Properties predicted by machine learning for known or invented materials (not simulated directly):

amorphous Pt58Si42 oxide / ML-r²SCAN (remark: a learned potential made the glass) / static dielectric constant 8.1